crystal, space group, system, functional, remark, result
ceria (101), "P4_2/mnm, no. 136", from the bulk band edges, ML-DFT (r2SCAN), -, IP 6.3 eV
Ga2AlN3, Imm2, "Rh on Ga's site, in the growth that favours it most", ML-r2SCAN with HSE06 band edges, further charges may be stable, defect formation energy with E_F halfway between the VBM and CBM 5.5 eV
Pb(111) on MgO(001), -, -, ML-r2SCAN+rVV10 with HSE06 band edges, -, Φ_Bn 3.7 eV
rhombohedral double perovskite Ba2BiSbO6(11-20) on orthorhombic PtGe2(010), -, -, ML-r2SCAN+rVV10, this method failed a lab check, ideal work of separation (W_sep) 1.3 J m-2
NiSi2/4H-SiC(000-1), -, -, ML-DFT (r2SCAN), -, energy per unit interface area 1.5 J m-2
Zn3Be3SeSO4, "P-42_1m, no. 113", -, ML-r2SCAN+rVV10, -, formation enthalpy -1.9 eV/atom
Cs2CI (001), "I-42d, no. 122", -, ML-DFT (r2SCAN), -, surface formation energy 0.1 J m-2
amorphous Zr48Al28La18Nb6 oxide, -, -, ML-r2SCAN with HSE06's shift, a learned potential made the glass; this method failed a lab check, predicted Tauc gap 4.9 eV